Calculated results with some random noise added

approximate r2SCAN predicts that the interstitial Hf atom with charge +4 in CdTe (zinc-blende) has an activation energy for migration (in all three dimensions) of 2.08 eV.